Na (110) on an AlF$_3$ (10−10) substrate / ML-r2SCAN+rVV10 (remark: this method failed a lab check) / work of separation 0.5 J/m²
RuAl(110) on Sb2O3(100) (valentinite structure) / ML-r2SCAN+rVV10 (remark: this method failed a lab check) / work of separation 0.8 J/m²
Al (111) on a quartz-structured SiO$_2$ (0001) substrate / ML-r2SCAN+rVV10 (remark: this method failed a lab check) / work of separation 0.2 J/m²
AgMg(110) on MoN-ended MoN(11−20) (δ-MoN structure) / ML-r2SCAN+rVV10 (remark: this method failed a lab check) / work of separation 2.3 J/m²
Al$_3$Sc (111) on a baddeleyite-structured ZrO$_2$ (001) substrate / ML-r2SCAN+rVV10 (remark: this method failed a lab check) / work of separation 1.5 J/m²
Rh(111) on TaC(110) (rock salt structure) / ML-r2SCAN+rVV10 (remark: this method failed a lab check) / work of separation 5.1 J/m²
NiAl(110) on YAlO3(001) (orthorhombic perovskite structure) / ML-r2SCAN+rVV10 (remark: this method failed a lab check) / work of separation 1.5 J/m²
Ni (111) on a TaC (001) substrate / ML-r2SCAN+rVV10 (remark: this method failed a lab check) / work of separation 3.4 J/m²